Values estimated by a neural network for real and hypothetical materials (not first-principles results):

At the ML-r²SCAN and HSE06 level, Ba2DyRuO6 (#14) shows a static dielectric constant of 25.7. According to ML-r²SCAN+rVV10, the (131) surface of Cr2Se2S (Pbcn) has an ionization potential of 5.55 eV. At the ML-r²SCAN+rVV10 level, amorphous germanium-antimony-tellurium-sulfur (9 at.% Ge, 23 at.% Sb, 12 at.% Te and 56 at.% S) (remark: a learned potential made the glass) shows a Young's modulus of 18.6 GPa. At the ML model of an optimally tuned hybrid with spin-orbit coupling level, potassium pentachlorooxomolybdate(V) (K2MoOCl5) (#62) shows a predicted band gap of 4.52 eV. According to ML-HSE06, Ra3Sb4O13 (#51) has a predicted band gap of 2.55 eV. At the ML-r²SCAN with hybrid band edges level, monolayer WS2 covered by a-Sn0.6Ga0.4O1.8 (remark: a learned potential made the glass; this method failed a lab check) shows an electron barrier of -1.51 eV. According to ML-HSE06 on a learned potential's paths, O vacancy diffusion in scandium orthovanadate (ScVO4) (#13) (ion charge: -2, path: the easiest) has a migration barrier of 0.64 eV. At the ML-r²SCAN+rVV10 level, Sr2ZrF8 (#62) shows a bulk modulus of 81 GPa. At the ML-r²SCAN level, the (0001) surface of GdInSe2 (R-3m) shows a surface energy of 0.13 J/m2. At the ML-r²SCAN level, LiSb (#154) shows a formation energy of -0.43 eV/atom. According to ML-r²SCAN, quasi-harmonic to first order, BaSrAlBrO3 (P63/mmc) has a mean linear thermal expansion at 300 K by r2SCAN of 13.5 10⁻⁶/K. At the ML-r²SCAN level, Na8TaV7O24 (R3) shows an electron effective mass of 10.8 m_e. According to ML-r²SCAN, the (001) Ti15Zn6Mo3Pt4Rh12 surface (#123) has a work function of 4.35 eV. At the ML-HSE06 + spin-orbit coupling level, MgS0.25Se0.625Te0.125/Al0.625Ga0.375As0.5Sb0.5, pseudomorphic on InP(001) (remark: this method failed a lab check) shows an electron barrier from the first layer into the second of 0.19 eV. According to ML-r²SCAN with HSE06 band edges, the Ni_Ga defect in Cu2GaAlSe2S2 (#5) (under the most favorable growth conditions for the defect) (remark: further charges may be stable) has a formation energy with Fermi level in mid gap of 0.14 eV. At the ML-HSE06 level, Eu8MgBe3Ge4O24 (#8) shows an electronic permittivity of 3.82. According to ML-HSE06, P on Si's site in Si2Se3S (Cm) (remark: further charges may be stable) has a transition level above valence band (+1/0) of 1.53 eV. According to an ML model of a dielectric-dependent hybrid + spin-orbit coupling, AgTaO3/PbZr0.5Ti0.5O3 on KTaO3(001) (remark: this method failed a lab check) has an electron barrier from the first layer into the second of 0.30 eV. At the ML-r²SCAN+rVV10 level, a-Sn25.5Nb4.1W2.2O68.1 (remark: a learned potential made the glass) shows a formation energy of -1.91 eV/atom. At the ML-r²SCAN level, amorphous SiO2/HfO2 with an oxide layer of 75% V and 25% W (remark: a learned potential made the glass; this method failed a lab check; the HfO2 is largely crystalline) shows a threshold shift of -0.221 V. According to ML-r²SCAN+rVV10, the (201) Cs2CaI4 surface (#65) has an ionization potential of 5.81 eV. According to ML-r²SCAN, V3In in contact with a-ZrO2 (remark: a learned potential made the glass) has a unrelaxed work of separation of 1.66 J/m². According to ML-r²SCAN+rVV10, the (230) surface of CaAl2SnN4 (Pmn21) has a surface energy of 1.70 J/m2. At the ML-HSE06 level, Mg on Li's site in Li2CN2 (I4/mmm) (remark: further charges may be stable) shows a transition level above valence band (+1/0) of 4.17 eV. According to ML-r²SCAN, quasi-harmonic to first order, Lu2InSi2 (#55) has a mean linear thermal expansion at 300 K by r2SCAN of 12.6 10⁻⁶/K. According to ML-r²SCAN+rVV10, the trigonal V6C5(0001)/tetragonal AgInSe2(110) interface (remark: this method failed a lab check) has a work of separation of 2.09 J/m². According to ML-HSE06, silver tetrathioarsenate (Ag3AsS4) (#218) has an electronic permittivity of 6.45. At the ML-r²SCAN+rVV10 level, Th2Nb7Ge10Ru7 (Fdd2) shows a bulk modulus of 192 GPa. At the ML-r²SCAN level, a-Al32.6Ge6.2O61.2 (remark: a learned potential made the glass) shows a static dielectric constant of 8.9. According to ML-r²SCAN, the (112) surface of Y7Zr3Ga16Sb4Pt3 (P-4m2) has a surface energy of 1.12 J/m2. According to ML-r²SCAN, vanadium dissolved at low concentration in strontium (Sr) (#225) has a heat of solution from its element of 1.57 eV. According to an ML model of the study of a defect (r²SCAN+rVV10, against HSE06's band edges), interstitial Al in CsRbIn2S4 (C2/c) (remark: further charges may be stable) has a defect's formation energy in mid-gap, under the growth that favours it of 1.80 eV.